Machine-learning estimates, not calculations

[ML-estimated r2SCAN+rVV10] Fm3̄m Ir(110) on top of I4/mcm W₅Si₃(110): interfacial work of separation = 5.6 J m⁻²
[ML-estimated r2SCAN+rVV10] F4̄3m GaSb(110) on top of P2₁2₁2₁ BeO₂H₂(001): interfacial work of separation = 0.5 J m⁻²
[ML-estimated r2SCAN+rVV10] R3̄ MnTiO₃(101̄4) on top of P2₁/m HfS₃(001): interfacial work of separation = 0.4 J m⁻²
[ML-estimated r2SCAN+rVV10] Pm3̄m HfIr₃(111) on top of R3̄c RhF₃(011̄2) (remark: this method failed a lab check: work of separation): interfacial work of separation = 2.3 J m⁻²
[ML-estimated r2SCAN+rVV10] Pnma Cr₃C₂(001) on top of P6₃/mmc TlInS₂(0001) (remark: this method failed a lab check: work of separation): interfacial work of separation = 0.9 J m⁻²
[ML-estimated r2SCAN+rVV10] Fm3̄m YSe(100) on top of Fm3̄m InTe(110): interfacial work of separation = 1 J m⁻²
[ML-estimated r2SCAN+rVV10] P6322 BaAl2O4(0001) on R-3c Cr2O3(0001): interfacial work of separation = 3.8 J m⁻²
[ML-estimated r2SCAN+rVV10] Pm3̄m K₃OI(100) on top of Immm K₂PtS₂(011): interfacial work of separation = 0.4 J m⁻²
[ML-estimated r2SCAN+rVV10] Fm3̄m Ni(110) on top of C2/m As₂Te₃(100) (remark: this method failed a lab check: work of separation): interfacial work of separation = 2.5 J m⁻²
[ML-estimated r2SCAN+rVV10] P63/mmc Re(0001) on P4/mmm MnPt(001): interfacial work of separation = 4.5 J m⁻²
[ML-estimated r2SCAN+rVV10] I4/m Ti₅Se₄(110) on top of Fm3̄m NaH(100) (remark: this method failed a lab check: work of separation): interfacial work of separation = 0.8 J m⁻²
[ML-estimated r2SCAN+rVV10] Pnma Ni₂Si(001) on top of I4/mmm Sr₄As₂O(001) (remark: this method failed a lab check: work of separation): interfacial work of separation = 1.8 J m⁻²
[ML-estimated r2SCAN+rVV10] P6₃/mmc AgAlO₂(101̄0) on top of P4̄m2 AlInP₂(100) [zincblende (110)]: interfacial work of separation = 1.1 J m⁻²
[ML-estimated r2SCAN+rVV10] Fm3̄m Co₂FeAl(110) on top of R3̄m CaGa₂As₂(112̄0) (remark: this method failed a lab check: work of separation): interfacial work of separation = 2.2 J m⁻²
[ML-estimated r2SCAN+rVV10] Cmce Ga(100) on top of R3̄m Bi₂Te₂Se(0001) (remark: this method failed a lab check: work of separation): interfacial work of separation = 0.4 J m⁻²
[ML-estimated r2SCAN+rVV10] Fm3̄m HgPo(100) on top of P6₃/mmc WB₂(101̄2): interfacial work of separation = 1.6 J m⁻²
[ML-estimated r2SCAN+rVV10] Pmc21 ScAlN2(110) [wurtzite (10-10)] on R3m BaTiO3(11-20): interfacial work of separation = 1.5 J m⁻²
[ML-estimated r2SCAN+rVV10] Fm3̄m Co₂FeSi(110) on top of I4̄2d AgGaS₂(101) (remark: this method failed a lab check: work of separation): interfacial work of separation = 1.7 J m⁻²
[ML-estimated r2SCAN+rVV10] Pm3̄m HoTl(110) on top of Fm3̄m Pd(110): interfacial work of separation = 4.1 J m⁻²
[ML-estimated r2SCAN+rVV10] Pm3̄m LuMg(110) on top of I4/m Hf₅Te₄(110): interfacial work of separation = 1.7 J m⁻²
[ML-estimated r2SCAN+rVV10] Im3̄m Ta(100) on top of F4̄3m AgI(100) (remark: this method failed a lab check: work of separation): interfacial work of separation = 1.8 J m⁻²
[ML-estimated r2SCAN+rVV10] Pn-3m Ag2O(110) on Fm-3m PbTe(100): interfacial work of separation = 1.1 J m⁻²
[ML-estimated r2SCAN+rVV10] P4₂/mnm TiO₂(100) on top of Pnma PbCl₂(100): interfacial work of separation = 0.5 J m⁻²
[ML-estimated r2SCAN+rVV10] Ir(111)–FeB-structured TiSi(110) interface (remark: this method has passed no lab check, and failed one on pairs that react): interfacial work of separation = 4.3 J m⁻²
[ML-estimated r2SCAN+rVV10] P42/mnm GeO2(110) on Fm-3m Mg2Si(110): interfacial work of separation = 2.1 J m⁻²
[ML-estimated r2SCAN+rVV10] C2/m NbTe₂(201̄) on top of Fm3̄m YH₂(111): interfacial work of separation = 1.5 J m⁻²
[ML-estimated r2SCAN+rVV10] R3̄m LiPb(101̄1) on top of Pm3̄m NdZn(110): interfacial work of separation = 1.6 J m⁻²
[ML-estimated r2SCAN+rVV10] P3̄m1 TiSe₂(0001) on top of Immm V₃B₄(001): interfacial work of separation = 2.3 J m⁻²
[ML-estimated r2SCAN+rVV10] Cmcm ScSi(010) on top of Fd3̄m YPt₂(111): interfacial work of separation = 3.1 J m⁻²
[ML-estimated r2SCAN+rVV10] I4̄3d Y₂C₃(100) on top of Fm3̄m ThN(100): interfacial work of separation = 1.6 J m⁻²
[ML-estimated r2SCAN+rVV10] K(110)–VSi-terminated A15-structured V₃Si(001) interface (remark: this method has passed no lab check, and failed one on pairs that react): interfacial work of separation = 1.1 J m⁻²
[ML-estimated r2SCAN+rVV10] Al(001)–FeB-structured TiSi(210) interface (remark: this method has passed no lab check, and failed one on pairs that react): interfacial work of separation = 2.2 J m⁻²